{"formula": "amorphous Ga52In48 oxide", "xc": "ML-r2SCAN+rVV10", "remark": "a learned potential made the glass", "dens. [g cm⁻³]": 6.10}
{"formula": "amorphous Mg87Si9Zr4 oxide", "xc": "ML-r2SCAN+rVV10", "remark": "a learned potential made the glass", "dens. [g cm⁻³]": 3.07}